Machine-learning estimates, not calculations

Crystal, Method, Remark, Work of separation [J/m²]
cubic La(100)/K(110), surrogate r2SCAN+rVV10, -, 0.5
Rh2P(111)/Tm(10-10), surrogate r2SCAN+rVV10, -, 3.85
ZnF2(101)/ScCl3(0001), surrogate r2SCAN+rVV10, -, 0.21
NbSi2(10-10)/CuInSe2(110), surrogate r2SCAN+rVV10, this method failed a lab check: work of separation, 1.5
F-43m GaSb(100) on F-43m LiAlSi(100), surrogate r2SCAN+rVV10, -, 2.41
Fe(110)/TiN(100), surrogate r2SCAN+rVV10, -, 2.9
YNi2(111)/Ag3Sn(100), surrogate r2SCAN+rVV10, -, 2.53
LaCu2(10-11)/cubic CdS(111)A, surrogate r2SCAN+rVV10, this method failed a lab check: work of separation, 1.58
Mg(0001)–Ti-terminated PbTiO3(100) (tetragonal perovskite structure) interface, surrogate r2SCAN+rVV10, this method failed a lab check: a work of adhesion's change between two substrates, 1.35
TaAs2(10-1)/HfTe2(0001), surrogate r2SCAN+rVV10, -, 0.31
cubic La(100)/Ni2Ge(001), surrogate r2SCAN+rVV10, -, 3.53
TlBiS2(10-14)/VS4(11-1), surrogate r2SCAN+rVV10, -, 0.33
Si(100)/BaSe(100), surrogate r2SCAN+rVV10, -, 0.71
C2/m BaBiO3(010) on R-3m KHoS2(10-14), surrogate r2SCAN+rVV10, -, 0.99
Pnma Ca2Si(001) on I4/mmm BaO2(001), surrogate r2SCAN+rVV10, -, 0.97
CoSi2(111)/SrSn(010), surrogate r2SCAN+rVV10, -, 1.43
PtGe2(110)/SrCuAs(10-10), surrogate r2SCAN+rVV10, this method failed a lab check: work of separation, 1.27
NbAu2(10-10)/MnIr(110), surrogate r2SCAN+rVV10, -, 4.55
Cu(111)/GaAs(110), surrogate r2SCAN+rVV10, this method failed a lab check: work of separation, 1.65
HoMg(110)/Mo2N(100), surrogate r2SCAN+rVV10, -, 2.91
Fm-3m TbAs(100) on Pnma Bi2S3(100), surrogate r2SCAN+rVV10, this method failed a lab check: work of separation, 0.52
Al(100)/ZnTe(110), surrogate r2SCAN+rVV10, this method failed a lab check: work of separation, 0.54
Pm-3m NbRh3(100) on C2/m CuAl(001), surrogate r2SCAN+rVV10, -, 4.32
HfPdSn(110)/BeO(10-10), surrogate r2SCAN+rVV10, -, 1.25
Rh(100)/NbP(001), surrogate r2SCAN+rVV10, -, 5.29
Y3Ge5(010)/CaS(100), surrogate r2SCAN+rVV10, this method failed a lab check: work of separation, 0.58
Ca(001) on Ta2C(01−12) (anti-CdI2 structure), surrogate r2SCAN+rVV10, "this method has passed no lab check, and failed one on pairs that react", 2.14
NiSb(10-10)/MnPt(110), surrogate r2SCAN+rVV10, -, 2.24
I4/mcm Nb5Ge3(101) on P-3m1 Cs2PtC2(10-10), surrogate r2SCAN+rVV10, this method failed a lab check: work of separation, 0.88
Zr2InN(0001)/ZnSe2(110), surrogate r2SCAN+rVV10, this method failed a lab check: work of separation, 3.67
R-3m Ti8C5(01-15) on R3m GeTe(11-20), surrogate r2SCAN+rVV10, this method failed a lab check: work of separation, 2.09
Be(10-11)/Ru(10-11), surrogate r2SCAN+rVV10, -, 4.97